Estimated by a model fitted to DFT

With ML-r²SCAN+rVV10, we obtain for TiSb2(110)/Pm(0001) a work per unit area to separate the interface into two free surfaces of 2.3 J/m^2. Calculations on TiN(001) in contact with Sr-ended SrZrO3(010) with ML-r²SCAN+rVV10 (remark: this method failed a lab check: a work of adhesion's change between two substrates) yield a reversible work per unit area to separate the interface into two free surfaces of 1.1 J/m^2.